Machine-learning estimates, not calculations

| Crystal | Symmetry | Case | Theory | Remark | Result |
|---|---|---|---|---|---|
| wurtzite BeO | P63mc | complex of zinc substituting for beryllium and a hydrogen atom at an interstitial site | ML-estimated HSE06 | - | complex binding energy with E_F at mid-gap 0.17 eV |
| bixbyite In2O3 | Ia-3 | calcium atom occupying an indium site paired with a fluorine interstitial | estimated HSE06 | shallow levels aren't counted | 0/-1 thermodynamic level (from VBM) 0.9 eV |
| Si3N4 | - | As_N-V_N pair [+3], β-phase | surrogate r2SCAN | - | migration barrier 3.76 eV |
| beta-Ga2O3 | C2/m | Y on Ga's site next to interstitial Cr | ML-HSE06 | shallow levels aren't counted | transition level above valence band (+3/+2) 1.33 eV |
| diamond cubic Si | - | I on Si's site next to N on Si's site | ML-HSE06 | - | binding energy when E_F lies at the valence band's top 1.88 eV |
| SrTiO3 | - | interstitially diffusing In, q = +1, tetragonal | ML-estimated r2SCAN | - | migration energy 1.05 eV |
| InGaZnO4 | P2/m | P_Zn substitution next to a H atom at an interstitial site, an ordered alloy | ML-predicted HSE06 | - | energy lowering upon pairing, P_Zn(+1) + H_i(+1) → P_Zn–H_i(+2) 0.19 eV |
| rock-salt MgO | - | vacancy left by a missing O atom and one Mn atom in an interstitial position side by side | ML-predicted HSE06 | - | charge-conserving binding energy for v_O(+2) + Mn_i(+3) → v_O–Mn_i(+5) -1.99 eV |
| wurtzite AlN | P63mc | single As atom replacing N in the first coordination shell of Mg on the Al sublattice | ML-predicted HSE06 | shallow levels aren't counted | E_C − ε(+4/+3) 5.15 eV |
| 2H-MoS2 | P63/mmc | La_Mo substitution next to Te on the S site | estimated HSE06 | - | complex binding energy, La_Mo(+1) + Te_S(0) → La_Mo–Te_S(+1) 0.42 eV |
| alpha-quartz SiO2 | P3221 | Cd on Si's site next to N on O's site | surrogate HSE06 | shallow levels aren't counted | ε(-1/-2) referenced to the valence band edge 4.65 eV |
| zinc-blende SiGe | F-43m | Li on Ge's site next to Pt on Ge's site, an ordered alloy | surrogate HSE06 | shallow levels aren't counted | ε(-2/-3) above the valence band maximum 1.08 eV |